Learned estimates of DFT results

When Ta₄In₂Ga₃Ni₆Se₃₀ (space group Pmm2, #25) is calculated with ML-r2SCAN+rVV10, the charge-current spin polarization Pj is 13 %.